Estimates from a network trained on simulations:

Sn4OAs5 in No. 139 by ML-r²SCAN => unscreened Drude plasma energy 5.76 eV
La3Ag3Au8 in No. 71 by ML-r²SCAN => reflectance at 450 nm 47.1 %